- amorphous zinc-silicon-tellurium (15 at.% Zn, 27 at.% Si and 58 at.% Te): ML-r2SCAN with HSE06's shift (remark: a learned potential made the glass; this method failed a lab check) predicted Tauc gap 1.24 eV
- 1L-ZrSe₂/1T-TaSe₂ interface: ML-r2SCAN+rVV10 unrelaxed work of separation 0.27 J/m²
- La2Al2Si [Cmcm], (041) surface: an ML model of the study of adsorption in HSE06 (starting from r2SCAN's structures) adsorption energy of CO by HSE06 -1.40 eV
- monoclinic Hf₆C₅ [C2/m], neutral C vacancy, C-rich: ML-DFT (r2SCAN) formation energy 2.44 eV